tetragonal Mg3MnS4 [I-42m] | ML-HSE06 | predicted electronic band gap: 4.09 eV
PdSi/InAlP2(001) stack | ML-r2SCAN | interface energy E_int: 0.74 J/m2